CrNiRh2 (Pmmm) | ML-r2SCAN | ε″ (interband, 2 eV) 30.5